These calculated values have been blurred a little, so none is exact

{"formula": "zinc-blende GaAs", "sg": "#216", "case": "interstitial Ti diffusion, +1 charge state, unpaired electrons: 3", "xc": "approximate r²SCAN", "migration energy (Em) for three-dimensional transport [eV]": 0.97}
{"formula": "SiC", "sg": "F-43m", "case": "Al migration by the vacancy mechanism, 3C, on Si's site, paired with a vacancy of Si, charge -1", "xc": "approximate HSE06", "remark": "The program warned of excitonic_instability at the lowest form or on the highest hop, so an electronic state may not be the lowest; At the highest saddle the closed shell isn't the lowest electronic state; If the spin changes on the way, to 2 unpaired electrons, the barrier in r2SCAN could be as low as 4.79 eV; If the spin changes on the way, to 2 unpaired electrons, the barrier in HSE06 could be as low as 5.42 eV", "migration energy (Em) for three-dimensional transport [eV]": 6.09}
{"formula": "wurtzite GaN", "sg": "#186", "case": "interstitial W diffusion, +2 charge state, unpaired electrons: 2", "xc": "approximate r²SCAN", "(0 0 1) in-plane migration barrier [eV]": 1.12}
{"formula": "rhombohedral YOF", "sg": "#166", "case": "Y-vacancy-assisted migration of Y-site Si, -2 charge state", "xc": "approximate r²SCAN", "(0 0 1) in-plane migration barrier [eV]": 2.67}
{"formula": "NiSi2", "sg": "Fm-3m", "case": "Nb migration by the vacancy mechanism, fluorite-type, on Ni's site, paired with a vacancy of Ni", "xc": "approximate r²SCAN", "remark": "The r2SCAN search in 96 sites also met a path whose top is at only about 2.6 eV", "migration energy (Em) for three-dimensional transport [eV]": 3.11}
{"formula": "θ-Al2O3", "sg": "#12", "case": "interstitial Na diffusion, +1 charge state", "xc": "approximate r²SCAN", "migration barrier along [0 1 0] [eV]": 0.54}
{"formula": "rutile GeO2", "sg": "#136", "case": "interstitial Si diffusion, +2 charge state", "xc": "approximate r²SCAN", "remark": "At the lowest form or the saddle a carrier is only weakly bound, and spreads over much of the supercell", "migration barrier along [0 0 1] [eV]": 1.8}
{"formula": "ZnSe", "sg": "F-43m", "case": "H migration by the interstitial mechanism, zinc-blende, charge +1", "xc": "approximate r²SCAN", "migration energy (Em) for three-dimensional transport [eV]": 0.8}